Machine-learning estimates, not calculations

With ML-estimated hybrid DFT (HSE06), we obtain for the N–P complex (N_Si–P_C) in 4H-CSi a binding energy (positive if they attract) (between neutral defects) of 2.72 eV.